All results below come from a machine-learned surrogate that estimates what the named method would give; none is a calculation or measurement. Some random noise has been added.

With surrogate r2SCAN meta-GGA, the work of adhesion (energy per area to part the interface into relaxed surfaces, leaving the impurity where the energy is lower) for CuAu(101) deposited over N at a dose of 1.3e15 cm^-2 on rock salt-type TaN(110) (remark: not checked against measurements) is 0.46 J/m².
Surrogate r2SCAN meta-GGA predicts the relaxed separation energy per unit area for an interface holding 11.0 atoms of C per square nanometre between Pb(111) and Al-terminated Ti2AlC(0001) (remark: not checked against measurements) to be 0.2 J/m².
If you need the segregation energy per dopant atom for Nb3Au2 on SiGe(110) with substitutional Be at the interface (remark: an idealized interface), surrogate r2SCAN meta-GGA gives about -1.2 eV.
Going by surrogate r2SCAN meta-GGA, the dopant segregation energy for Al at an interstitial site at the boundary between Si(110) and a film of IrSi (remark: an idealized interface) should be -2.5 eV.
For C on O's site next to interstitial Na in rutile SnO2 (P42/mnm), the surrogate HSE06 hybrid DFT binding energy E_b (neutral defects, energy released on pairing) is 1.6 eV.
